A fitted model's guesses:

ML-r²SCAN run on WC/AlN(10-10) finished: γ_int = 3.9 J m⁻²
ML-r²SCAN run on amorphous Zr47Ti31Ba22 oxide (remark: a learned potential made the glass) finished: εs = 20
ML-r²SCAN run on Ca2Rh4IrB4 in Fmmm finished: E_f = -0.7 eV atom⁻¹
ML-r²SCAN run on C5H6OS (100) in P212121 finished: E_vac − E_VBM = 5.2 eV